# Values estimated by a neural network for real and hypothetical materials (not calculations)

1. Na8Ti4Ni3Sb4As4 (331) surface [Fd-3m], from the bulk band edges: ML-DFT-HSE06 ionization potential 3.38 eV
2. ZrNbPd6 [P4/mmm], neutral V_Pd defect, Pd-rich: ML-DFT-r2SCAN formation energy 1.81 eV
3. Tl2RhIrSe4 [R-3m]: ML-r²SCAN+rVV10 bulk modulus 70 GPa
4. La3LuO3 (010) surface [C2/m]: ML-DFT-r2SCAN surface energy 0.81 J/m²